Estimates, from a fitted model

For each compound: ML-estimated atomic volume [Å³]; ML-estimated Debye temperature Θ_D [K]; ML-estimated highest optical phonon frequency [cm⁻¹]; ML-estimated formation enthalpy [eV/atom]; ML-estimated melting point T_m [K]
K0.2Na0.8NbO3, 12.46 506 850 -2.7 1500
Er2Ru3Si2, 16.96 318 398 -0.80 2000
ZrNiN2, 10.44 549 658 -1.0 2100
TiH6As2O10, 10.48 400 2492 -1.5 660
DyRu6Ge6 (Cmcm), 15.40 383 328 -0.44 1800
Gd9Zr7O27, 13.45 489 756 -3.8 2600
VZnOF4, 12.08 401 849 -2.8 1100
K2La6PdP2O16, 15.18 363 1016 -3.2 1900